Surrogate-model predictions

Formula & Method & Remark & Work of separation per unit area [J m⁻²] \\
\hline
cubic Nb3Sn(110)/cubic RbI(110) & ML-r²SCAN+rVV10 & this method failed a lab check: work of separation & 0.75 \\
C40 TaGe2(0001)/hexagonal Zr5Al3C(0001) & ML-r²SCAN+rVV10 & - & 3.5 \\
P-3m1 CaMg2As2(0001) on P63/mmc Na3As(0001) & ML-r²SCAN+rVV10 & - & 0.64 \\
cubic RbHgF3(110)/antiperovskite Na3OCl(110) & ML-r²SCAN+rVV10 & - & 1.33 \\
B2 HoRh(111)/rhombohedral Bi2Te2S(0001) & ML-r²SCAN+rVV10 & this method failed a lab check: work of separation & 1.86 \\
Pm-3m RuAl(111) on I4/mmm Ba3In2O6(001) & ML-r²SCAN+rVV10 & this method failed a lab check: work of separation & 1.74 \\
orthorhombic TiSi(110)/orthorhombic ZrSi(010) & ML-r²SCAN+rVV10 & - & 2.31 \\
P63/mmc Pt2B(0001) on F-43m CdSe(100) & ML-r²SCAN+rVV10 & this method failed a lab check: work of separation & 1.85 \\